At the ML-r²SCAN level, monoclinic CaNd2Cu2Ni3Ir in Pm, No. 6 shows a worst-axis ρ_0λ of 29.4 ×10⁻¹⁶ Ω m². According to ML-r²SCAN, monoclinic Y2Ca2N3 in C2/m, No. 12 has a worst-axis ρ_0λ of 465 ×10⁻¹⁶ Ω m². At the ML-r²SCAN level, ZrCuAs2 in P4/nmm shows a worst-axis ρ_0λ of 45.1 ×10⁻¹⁶ Ω m². According to ML-r²SCAN, Si5ZnGa2 in I4/mmm has a worst-axis ρ_0λ of 15.1 ×10⁻¹⁶ Ω m². At the ML-r²SCAN level, orthorhombic Y2TaMn3Al3Ge4Rh7 in Cmm2, No. 35 shows a worst-axis ρ_0λ of 78 ×10⁻¹⁶ Ω m². At the ML-r²SCAN level, tetragonal La2Pd4Zn3Ga in P-4m2, No. 115 shows a worst-axis ρ_0λ of 25.3 ×10⁻¹⁶ Ω m². According to ML-r²SCAN, Sc3Zn2In in P-3m1 has a worst-axis ρ_0λ of 18.7 ×10⁻¹⁶ Ω m². According to ML-r²SCAN, rhombohedral Au2Ni3Ru in R-3m, No. 166 has a worst-axis ρ_0λ of 14.4 ×10⁻¹⁶ Ω m². According to ML-r²SCAN, rhombohedral Hf2RhAl3 in R-3m, No. 166 has a worst-axis ρ_0λ of 15.1 ×10⁻¹⁶ Ω m². At the ML-r²SCAN level, orthorhombic PdRhSeAl in Pmmm, No. 47 shows a worst-axis ρ_0λ of 31.9 ×10⁻¹⁶ Ω m². According to ML-r²SCAN, monoclinic Ag3AuSn in C2/c, No. 15 has a worst-axis ρ_0λ of 16.3 ×10⁻¹⁶ Ω m². At the ML-r2SCAN+rVV10 level, tetragonal Ho2YP2 in P4/mbm, No. 127 shows a worst-axis ρ_0λ of 28.5 ×10⁻¹⁶ Ω m². At the ML-r²SCAN level, orthorhombic Sc3MgBa in Pmma, No. 51 shows a worst-axis ρ_0λ of 74 ×10⁻¹⁶ Ω m². According to ML-r2SCAN+rVV10, tetragonal La2YP2 in P4/mbm, No. 127 has a worst-axis ρ_0λ of 24.3 ×10⁻¹⁶ Ω m². At the ML-r²SCAN level, tetragonal SrPdCuGa2 in I-4m2, No. 119 shows a worst-axis ρ_0λ of 14.0 ×10⁻¹⁶ Ω m². According to ML-r²SCAN, tetragonal Ti2FeNiMg2Al2 in P-4m2, No. 115 has a worst-axis ρ_0λ of 33.8 ×10⁻¹⁶ Ω m². According to ML-r²SCAN, trigonal AgIn3 in P-31m, No. 162 has a worst-axis ρ_0λ of 11.6 ×10⁻¹⁶ Ω m². According to ML-r²SCAN, Pd2Nb3H in Cmmm has a worst-axis ρ_0λ of 12.2 ×10⁻¹⁶ Ω m². According to ML-r²SCAN, rhombohedral Sc4IrZn2 in R-3m, No. 166 has a worst-axis ρ_0λ of 23.1 ×10⁻¹⁶ Ω m². According to ML-r²SCAN, orthorhombic W3IrGa3 in Cmcm, No. 63 has a worst-axis ρ_0λ of 30.9 ×10⁻¹⁶ Ω m². According to ML-r²SCAN, trigonal BaCaAu2Bi2 in P-3m1, No. 164 has a worst-axis ρ_0λ of 423 ×10⁻¹⁶ Ω m². At the ML-r²SCAN level, tetragonal manganese diboride in I41/amd, No. 141 shows a worst-axis ρ_0λ of 43.5 ×10⁻¹⁶ Ω m². According to ML-r²SCAN, monoclinic Pt4TeSe3 in Cm, No. 8 has a worst-axis ρ_0λ of 58 ×10⁻¹⁶ Ω m². At the ML-r²SCAN level, Y3IrAg in Cmcm shows a worst-axis ρ_0λ of 30.6 ×10⁻¹⁶ Ω m². At the ML-r²SCAN level, F3NiAl3Sn2 in P-62m shows a worst-axis ρ_0λ of 74 ×10⁻¹⁶ Ω m². At the ML-r2SCAN+rVV10 level, Ba2YSb2 in Ibam shows a worst-axis ρ_0λ of 132 ×10⁻¹⁶ Ω m². At the ML-r²SCAN level, tetragonal TaTiAl2 in P4/mmm, No. 123 shows a worst-axis ρ_0λ of 12.1 ×10⁻¹⁶ Ω m². At the ML-r²SCAN level, CaNi2P2 in I4/mmm shows a worst-axis ρ_0λ of 14.2 ×10⁻¹⁶ Ω m². According to ML-r2SCAN+rVV10, monoclinic AgHf2Se4 in P2/m, No. 10 has a worst-axis ρ_0λ of 104 ×10⁻¹⁶ Ω m². At the ML-r2SCAN+U level, CuNi2GeO6 in R3 shows a worst-axis ρ_0λ of 100 ×10⁻¹⁶ Ω m². According to ML-r²SCAN, monoclinic Cu2Au2Ga in C2/m, No. 12 has a worst-axis ρ_0λ of 10.6 ×10⁻¹⁶ Ω m². According to ML-r²SCAN, tetragonal ThZr2Si2 in I4/mmm, No. 139 has a worst-axis ρ_0λ of 20.9 ×10⁻¹⁶ Ω m².